Estimates, from a fitted model

# ML-estimated volume per atom [Å³]; ML-estimated hardness [HV]; ML-estimated thermal conductivity [W/(cm K)]; ML-estimated linear thermal expansion coefficient [10⁻⁶/K]
FeO5: 14.3 171 0.0334 31
GaIn₂Sb₃: 32 314 0.060 6.1
Ni₂SnSm: 17.7 448 0.112 14
Cu₃TmSe₂BrO₈: 14.5 464 0.0195 12
ErBrO: 20 277 0.0373 17
I-4 GaAgI4: 38 97 0.00496 21
V₃BPb₃O₁₂: 13.7 381 0.0122 13
NiTeWO₆: 12.6 530 0.0209 11
PGa₂ (Pnnm, no. 58): 20 472 0.068 11
BGaNS₅C₅Br₆: 24 151 0.0133 26
Au₂CuF₈: 13.9 224 0.0145 20
Cr₂H₄S₄Br₅F₆: 18.9 130 0.0113 27
H₁₂WC₅N₂Br₅O: 14.0 135 0.0141 29
SrH₄CTiO₄: 10.7 305 0.0144 16
Lu2Fe4O9: 11.6 1124 0.060 8
Y₂Na₅P₃O₁₃: 12.7 469 0.0206 13
Pb₃Pt₆YPrO₁₅: 13.5 690 0.0174 9
LuGePd: 18.3 546 0.134 13
BiB₆H₁₂Se₂Cl₃: 13.8 136 0.0148 26
CoLa₄Se₆O: 24 320 0.0121 13
NiGa₂Tm: 16.7 485 0.218 14
SiH₂: 14.5 180 0.099 24
Bi₁₈Zn₄Eu₂₁: 34 160 0.0111 16
Cs₂Co₀.₅Cu₀.₅Cl₄: 31 120 0.0062 29